Machine-learning estimates, not calculations

Crystal; Functional; Remark; Work of separation W_sep [J m⁻²]
Nb2Se3(10-1)/NaLuS2(0001) interface; ML-estimated r2SCAN+rVV10; this method failed a lab check: work of separation; 0.36
SiS2(010)/MoSe2(0001) interface; ML-estimated r2SCAN+rVV10; -; 0.22
Pm-3m TbZn(100) on R-3m MgB9N(10-11); ML-estimated r2SCAN+rVV10; this method failed a lab check: work of separation; 3.5
PtSe2(0001)/Sn(100) interface; ML-estimated r2SCAN+rVV10; -; 0.57